LaMg2Ge (space group P4/mmm) was studied in ML-LDA, where its bulk modulus B equals 57 GPa.